Machine-learning estimates, not calculations

1. tetragonal Nb5Ge3(101) on a monoclinic molybdenum dioxide (10-1) substrate: ML-estimated r2SCAN+rVV10 separation work 2.96 J/m²
2. hexagonal scandium diboride (10-11) on a cubic ruthenium aluminide (110) substrate: ML-estimated r2SCAN+rVV10 separation work 3.98 J/m²
3. cubic ScPtSb(110) on a monoclinic Bi2In4S9(001) substrate: ML-estimated r2SCAN+rVV10 separation work 1.31 J/m²
4. cubic TiIr3(111) on an orthorhombic copper germanium telluride (121) substrate: ML-estimated r2SCAN+rVV10 separation work 2.65 J/m²
5. Pm-3m ZrIr3(110) on Im-3m Cs(110): ML-estimated r2SCAN+rVV10 separation work 1.25 J/m²
6. cubic Pd3Sn(111) on a L12-ordered CuAu3(111) substrate: ML-estimated r2SCAN+rVV10 separation work 2.77 J/m²
7. Cmcm Hf3AlN(021) on R-3m CuAlO2(01-12): ML-estimated r2SCAN+rVV10 (remark: this method failed a lab check: work of separation) separation work 2.45 J/m²
8. delafossite PtCoO2(01-12) on a rhombohedral Ti5Al2C3(0001) substrate: ML-estimated r2SCAN+rVV10 separation work 5.1 J/m²
9. hexagonal calcium monophosphide (10-10) on a tetragonal zinc silicon arsenide (110) substrate: ML-estimated r2SCAN+rVV10 separation work 1.23 J/m²
10. P63/mmc Na3P(0001) on Fm-3m Li2Se(110): ML-estimated r2SCAN+rVV10 separation work 0.49 J/m²
11. ε-Ni3N(10-11) on a tetragonal zinc fluoride (101) substrate: ML-estimated r2SCAN+rVV10 (remark: this method failed a lab check: work of separation) separation work 1.31 J/m²
12. body-centered cubic molybdenum(110) on an orthorhombic Pt2Ge3(100) substrate: ML-estimated r2SCAN+rVV10 separation work 3.57 J/m²